Crystal	Functional	Interface energy [J/m2]
film of ScRu on 4H-SiC(0001)	ML-r2SCAN	1.15
film of TiSi2 on ZnTe(001)	ML-r2SCAN	1.08